Calculated results with some random noise added

approximate HSE run on zinc-blende GaP [F-43m], Cd on Ga's site next to Cd on Ga's site finished: pairing energy (energy released on pairing) for EF = Ev + Eg/2 = -0.43 eV
approximate HSE run on monoclinic zirconia [P21/c], Ge_Zr-Sc_Zr (remark: the host may rearrange around Ge_Zr–Sc_Zr(+1)) finished: pairing energy (energy released on pairing) for (Ge_Zr-Sc_Zr)^+1 formed from Ge_Zr^+1 + Sc_Zr^0 = 0.41 eV
approximate HSE run on 4H-silicon carbide, Ti_Si-O_i finished: pairing energy (energy released on pairing) for (Ti_Si-O_i)^0 formed from Ti_Si^0 + O_i^0 = 1.2 eV
approximate HSE run on zinc blende gallium arsenide, B_Ga-V_Ga (remark: B_Ga–v_Ga can rearrange into a lower defect; v_Ga can rearrange into a lower defect) finished: pairing energy (energy released on pairing) for (B_Ga-V_Ga)^0 formed from B_Ga^0 + V_Ga^0 = -0.01 eV
approximate HSE run on low quartz (silica), Al_Si-Ga_Si finished: pairing energy (energy released on pairing) for (Al_Si-Ga_Si)^-2 formed from Al_Si^-1 + Ga_Si^-1 = -1.29 eV
approximate HSE run on baddeleyite-type hafnium oxide, S_O-V_Hf (remark: S_O–v_Hf(0) can rearrange into a lower defect; S_O–v_Hf can rearrange into a lower defect; the host may rearrange around v_Hf(0)) finished: pairing energy (energy released on pairing) for neutral defects = 6.83 eV
approximate HSE run on ordered Hf0.5Zr0.5O2 [Pc], C_O-F_O, atomically ordered alloy finished: pairing energy (energy released on pairing) for (C_O-F_O)^-3 formed from C_O^-2 + F_O^-1 = -0.37 eV
approximate HSE run on β-Si3N4 [P63/m], C on Si's site next to Mg on Si's site finished: pairing energy (energy released on pairing) for (C_Si-Mg_Si)^-1 formed from C_Si^0 + Mg_Si^-1 = 1.08 eV